Machine-learning estimates, not calculations

Crystal  Symmetry  System  Functional  Remark  Result
h-BN  P63/mmc  Ga on B's site next to interstitial Cu  ML-predicted HSE06 hybrid DFT  shallow levels aren't counted  transition level above valence band (0/-1) 3.97 eV
monoclinic HfO₂  -  complex of a substitutional As impurity at the Hf site and an interstitial F atom  ML-predicted HSE06 hybrid DFT  -  binding energy (positive if they attract) (Fermi level at the conduction band's bottom) -0.21 eV
tetragonal SrTiO₃  I4/mcm, no. 140  complex of a substitutional Fe impurity at the Ti site and a substitutional Mg impurity at the Ti site  ML-HSE06 hybrid DFT  -  binding energy (positive if they attract) (Fe_Ti(+1) + Mg_Ti(0) + h⁺ → Fe_Ti–Mg_Ti(+2)) 0.38 eV
quartz (SiO₂)  P3₂21, no. 154  complex of a substitutional Ga impurity at the O site and an interstitial vanadium atom  estimated HSE06 hybrid DFT  shallow levels aren't counted  transition level above valence band (+2/+1) 1.94 eV
zinc-blende GaP  F-43m, no. 216  complex of an interstitial Cr atom and an interstitial Cu atom  surrogate HSE06 hybrid DFT  -  binding energy (positive if they attract) (Fermi level at the valence band's top) -0.21 eV
diamond cubic Si  Fd-3m, no. 227  complex of a substitutional Ag dopant and a substitutional Ge dopant  ML-HSE06 hybrid DFT  shallow levels aren't counted  transition level above valence band (0/-1) 0.79 eV
zinc-blende GaSb  -  complex of a substitutional Ge impurity at the Ga site and an interstitial Be atom  ML-predicted HSE06 hybrid DFT  -  binding energy (positive if they attract) (between neutral defects) 0.23 eV
cubic BAs  -  complex of As on the B site and an interstitial N atom  ML-predicted HSE06 hybrid DFT  -  binding energy (positive if they attract) (As_B(+1) + N_i(-1) → As_B–N_i(0)) 0.95 eV